This document contains no calculations or measurements, only machine-learned estimates of what each named method would give. Some random noise has been added.

With exchange and correlation described by ML-r2SCAN, the work of separation after relaxation for an overlayer of Au(001) on rock salt-type MgO(001) with 1 ML of S at the buried interface (remark: not checked against measurements) is about 0.3 J/m2.
Modelling an extra Ag atom between lattice sites sitting between the SrGe film and the Si(110) surface (remark: an idealized interface) with ML-r2SCAN, one finds that the segregation energy per dopant atom is -2.8 eV.
The interfacial work of separation (both surfaces relaxed, impurity retained by the one that binds it more strongly) that ML-r2SCAN+rVV10 assigns to Pt(111)/baddeleyite-type ZrO2(001) with S impurities at 5.6e14 cm⁻² between film and substrate (remark: this method failed a lab check: a work of adhesion's change between two substrates) is about 0.6 J/m².
Based on ML-r2SCAN, the minimum segregation energy (interface minus semiconductor interior, at the most favourable site) for the Ta2Co/Si(001) interface with the Bi_Si substitutional defect (remark: an idealized interface) is estimated at -1.1 eV.
Modelling a pair of adjacent defects in GaN (P63mc) comprising an interstitial Na atom and an extra H atom between lattice sites with ML-HSE06, one finds that the binding energy (neutral pair relative to its separate neutral parts, positive if bound) is 1.37 eV.
This section concerns an extra Nb atom between lattice sites trapped by a vacancy with one Bi on neighbouring lattice sites in Si (Fd-3m), whose attachment energy (one extra neutral interstitial joining a neutral cluster, positive if bound) in ML-HSE06 is about 2.5 eV.
For the complex binding energy (sum of the two neutral formation energies minus that of the neutral pair) for interstitial C and one Co atom in an interstitial position on neighbouring sites in Cu2O (Pn-3m), the ML-HSE06 value is 2.01 eV.
Checked the ML-HSE06 pair binding energy (energy of the isolated neutral defects minus that of the neutral pair) for a pair of adjacent defects in rutile GeO2 comprising Si occupying one Ge site and the N interstitial and got 0.3 eV.
The dopant segregation energy (positive if the dopant prefers the semiconductor interior to every interface site) obtained with ML-r2SCAN for the Sb-on-Si substitution at the interface of PdSn4 on Si(110) (remark: an idealized interface) is -1.23 eV.
The value we adopt for the ML-r2SCAN relaxed work of separation (impurity left on the energetically preferred surface) of Ni(001) on rock salt-type LiF(110) with 8.2 atoms of F per square nanometre where the two meet (remark: not checked against measurements) is 0.59 J/m2.
[ML-r2SCAN] The interfacial segregation energy for the N_i defect at the interface of TiAl2 on Si(110) (remark: an idealized interface) is -2.33 eV.
The ML-HSE06 result for the neutral binding energy (referenced to the two isolated neutral defects, positive if pairing is favoured) of the Mo-on-Ge substitution paired with a single Cr atom replacing Ge at nearest-neighbour distance in Ge (Fd-3m) is about 1.7 eV.
In ML-r2SCAN+rVV10, the separation energy per unit area (after relaxation, impurity kept on the side that minimizes the energy) associated with FeB-type TiSi(210) covered first with B at a coverage of 0.38 ML and then with Sn(100) (remark: this method has passed no lab check, and failed one on pairs that react) is about 1.8 J/m².
The short answer is that the ML-r2SCAN+rVV10 relaxed interfacial work of separation for the Sc(0001)/Si2N2O(110) (sinoite structure) junction incorporating 1/2 ML of S (remark: this method failed its lab check) is 2.38 J/m2.
For the LaPt2/Ge(111) interface with Ga substituting for Ge (remark: an idealized interface), the best-site segregation energy (interface minus semiconductor interior) expected from ML-r2SCAN is -0.61 eV.
